- RhAg5Au6 [C2/m]: ML-DFT (r2SCAN) estimated band gap 0.0 eV